Approximate values from a learned model for materials that may not exist (not calculations):

When the InAsP (P fraction 0.25)/Zn0.4375Cd0.3125Mg0.25S0.375Se0.625 heterojunction, strained to Zn0.375Cd0.625Se (001) is calculated with ML-HSE06 + SOC (remark: this method failed a lab check), the conduction band lineup (Zn0.4375Cd0.3125Mg0.25S0.375Se0.625 measured from InAs0.75P0.25) is 0.58 eV.
We ran ML-r²SCAN+rVV10 on amorphous Zn47Sn44Mg9 oxide (remark: a learned potential made the glass) and found that its Young's modulus is 117 GPa.